Estimates for ideal, clean interfaces

Crystal  Theory  Remark  Result
interface between V (110) and C40-structured NbSi2 (0001)  ML-estimated r²SCAN+rVV10  this method has passed no lab check, and failed one on pairs that react  separation work 5.23 J/m2
hexagonal Zr (10-10)/rhombohedral Bi (01-12) interface  ML-estimated r²SCAN+rVV10  -  ideal work of separation (W_sep) 2.5 J/m2
cubic ScPt (110)/monoclinic Te2O5 (001) interface  ML-estimated r²SCAN+rVV10  this method failed a lab check: work of separation  ideal work of separation (W_sep) 2.47 J/m2
cubic SrPd2 (111)/monoclinic MoO2 (100) interface  ML-estimated r²SCAN+rVV10  -  ideal work of separation (W_sep) 1.67 J/m2